{"formula": "CsRh3S5", "sg": "C2/m", "case": "(101) surface", "xc": "ML-DFT (r2SCAN)", "surface energy σ [J/m2]": 0.54}